Neural-network predictions (not first-principles results):

| Compound | Symmetry | Method | Result |
|---|---|---|---|
| trigonal FePO₃(MoO₄) | P3̄ | ML-r²SCAN+U+rVV10 | energetic preference for ferromagnetism over the lowest-lying alternative ordering -7 meV per magnetic atom |
| triclinic Fe₁₁P₄O₁₁F₂₇ | P1̄ | ML-r²SCAN+U+rVV10 | predicted rate of change of the minimum vertical gap with the natural logarithm of volume 0.37 eV |